# Approximate values from a learned model for materials that may not exist

Calculations on a Ni₃B(010)/tetragonal BaTiO₃(100) stack with ML-r²SCAN+rVV10 with HSE06 band edges (remark: this method failed a lab check) yield a Schottky barrier to the conduction band of 0.33 eV.
With ML-r²SCAN+rVV10 with HSE06 band edges, we obtain for a Ti₂GaN(0001)/PtF₄(010) stack (remark: this method failed a lab check) a Schottky barrier to the conduction band of 1.39 eV.
Calculations on a PtGe(101)/Ca₄Bi₂O(001) stack with ML-r²SCAN+rVV10 with HSE06 band edges (remark: this method failed a lab check) yield a Schottky barrier to the conduction band of 0.88 eV.
With ML-r²SCAN+rVV10 with HSE06 band edges, we obtain for a NbGa₃(001)/AgScO₂(01-12) stack, fit 2 (remark: this method failed a lab check) a Schottky barrier to the conduction band of 1.03 eV.
With ML-r²SCAN+rVV10 with HSE06 band edges, we obtain for a Tl(0001)/InP(110) stack (remark: this method failed a lab check) a Schottky barrier to the conduction band of 0.50 eV.
With ML-r²SCAN+rVV10 with HSE06 band edges, we obtain for a FeRh(110)/Ag₂SeO₄(011) stack (remark: this method failed a lab check) a Schottky barrier to the conduction band of 0.16 eV.
Calculations on a Nb₃B₂(100)/Ag₂BaSnS₄(001) stack with ML-r²SCAN+rVV10 with HSE06 band edges (remark: this method failed a lab check) yield a Schottky barrier to the conduction band of 0.82 eV.
With ML-r²SCAN+rVV10 with HSE06 band edges, we obtain for a TiW(100) [bcc (100)]/InP(100) stack, fit 2 (remark: this method failed a lab check) a Schottky barrier to the conduction band of 0.50 eV.
With ML-r²SCAN+rVV10 with HSE06 band edges, we obtain for a Ti(10-11)/SrZrN₂(10-14) stack (remark: this method failed a lab check) a Schottky barrier to the conduction band of -0.33 eV.
With ML-r²SCAN+rVV10 with HSE06 band edges, we obtain for a NiSb(0001)/trigonal SiO₂(10-10) stack (remark: this method failed a lab check) a Schottky barrier to the conduction band of 3.77 eV.
Calculations on an Ag(110)/AgScO₂(01-12) stack with ML-r²SCAN+rVV10 with HSE06 band edges (remark: this method failed a lab check) yield a Schottky barrier to the conduction band of 1.34 eV.
Calculations on a CoGe₂(110)/Na₃AgO₂(001) stack with ML-r²SCAN+rVV10 with HSE06 band edges (remark: this method failed a lab check) yield a Schottky barrier to the conduction band of 1.02 eV.
Calculations on a Nb(110)/SmSF(001) stack with ML-r²SCAN+rVV10 with HSE06 band edges (remark: this method failed a lab check; 4f levels left out) yield a Schottky barrier to the conduction band of -0.27 eV.
With ML-r²SCAN+rVV10 with HSE06 band edges, we obtain for Pm-3m SrMg(110) on R-3m NaInSe2(01-12) (remark: this method failed a lab check) a Schottky barrier to the conduction band of -0.10 eV.
With ML-r²SCAN+rVV10 with HSE06 band edges, we obtain for a Co₂FeAl(100)/InI(010) stack (remark: this method failed a lab check) a Schottky barrier to the conduction band of 0.54 eV.
With ML-r²SCAN+rVV10 with HSE06 band edges, we obtain for Fm-3m Co(111) on Pnnm InS(010) (remark: this method failed a lab check) a Schottky barrier to the conduction band of 0.71 eV.
Calculations on a PdCoO₂(0001)/NaF(100) stack, fit 2 with ML-r²SCAN+rVV10 with HSE06 band edges (remark: this method failed a lab check) yield a Schottky barrier to the conduction band of 2.33 eV.
Calculations on a Pr(0001)/MgB₄(100) stack with ML-r²SCAN+rVV10 with HSE06 band edges (remark: this method failed a lab check; 4f levels left out) yield a Schottky barrier to the conduction band of 0.91 eV.
Calculations on P4/mmm Sr2Nb5O9(001) on I4/mcm AgAuF4(110) with ML-r²SCAN+rVV10 with HSE06 band edges (remark: this method failed a lab check) yield a Schottky barrier to the conduction band of 0.90 eV.
With ML-r²SCAN+rVV10 with HSE06 band edges, we obtain for Pm-3m PrCd(100) on P63mc AlN(10-10), fit 4 (remark: this method failed a lab check; 4f levels left out) a Schottky barrier to the conduction band of 2.42 eV.
With ML-r²SCAN+rVV10 with HSE06 band edges, we obtain for a Mn₅Ge₃(0001)/CaF₂(111) stack (remark: this method failed a lab check) a Schottky barrier to the conduction band of 2.77 eV.
Calculations on Pnma Pd3B(001) on Fm-3m K2Se(110), fit 2 with ML-r²SCAN+rVV10 with HSE06 band edges (remark: this method failed a lab check) yield a Schottky barrier to the conduction band of 0.90 eV.
Calculations on a Sn(110)/SrMg₂As₂(0001) stack with ML-r²SCAN+rVV10 with HSE06 band edges (remark: this method failed a lab check) yield a Schottky barrier to the conduction band of 1.16 eV.
Calculations on an Al(100)/GaPO₄(0001) stack, fit 2 with ML-r²SCAN+rVV10 with HSE06 band edges (remark: this method failed a lab check) yield a Schottky barrier to the conduction band of 1.60 eV.